Surrogate-model predictions

crystal, system, method, result
bulk hexagonal BN, nearest-neighbour configuration of Ti on the B sublattice and In occupying one B site, surrogate HSE06, binding energy (positive if they attract) (In_B(-1) + Ti_B(-1) → In_B–Ti_B(-2)) 0.67 eV
zinc-blende CdTe, nearest-neighbor pair of tungsten at a cadmium site and tantalum substituting for cadmium, estimated HSE06, Fermi-level-dependent binding energy at the valence band's top -0.46 eV